Surrogate-model predictions

Within ML-estimated r2SCAN+rVV10, P63/mmc Mg(10-10) on Pm-3m TbHg(100) is found to have a work of separation (WoS) of 1.74 J/m^2. CsCl-type TiRe(110) on orthorhombic Ag₂O₃(010) was studied in ML-estimated r2SCAN+rVV10 (remark: this method failed a lab check: work of separation), where its work of separation (WoS) equals 9.04 J/m^2. R-3m Bi(01-12) on P21/c LaVO4(010) was studied in ML-estimated r2SCAN+rVV10 (remark: this method failed a lab check: work of separation), where its work of separation (WoS) equals 0.26 J/m^2. Within ML-estimated r2SCAN+rVV10, cubic YP(100) on hexagonal Ru(10-11) is found to have a work of separation (WoS) of 2.84 J/m^2. Within ML-estimated r2SCAN+rVV10, B2 HoHg(100) on rhombohedral B₆As(0001) (remark: this method failed a lab check: work of separation) is found to have a work of separation (WoS) of 3.55 J/m^2. Im-3m V(100) on P6/mmm AlB2(0001) was studied in ML-estimated r2SCAN+rVV10, where its work of separation (WoS) equals 5.05 J/m^2. NaCl-type GdSb(100) on hexagonal Be(10-11) was studied in ML-estimated r2SCAN+rVV10, where its work of separation (WoS) equals 1.57 J/m^2. face-centered cubic Pb(100) on trigonal SiTe₂(01-11) was studied in ML-estimated r2SCAN+rVV10, where its work of separation (WoS) equals 0.45 J/m^2. Within ML-estimated r2SCAN+rVV10, cubic YSb(100) on hexagonal Dy(10-10) is found to have a work of separation (WoS) of 1.5 J/m^2. ReO3-type UO₃(110) on hexagonal SrIn₂P₂(10-10) was studied in ML-estimated r2SCAN+rVV10, where its work of separation (WoS) equals 0.92 J/m^2. Pnma Ni2Si(100) on R-3c Cr2O3(0001) was studied in ML-estimated r2SCAN+rVV10 (remark: this method failed a lab check: work of separation), where its work of separation (WoS) equals 2.09 J/m^2. tetragonal Sr₃Ti₂O₇(001) on cubic CsBr(100) was studied in ML-estimated r2SCAN+rVV10, where its work of separation (WoS) equals 0.23 J/m^2.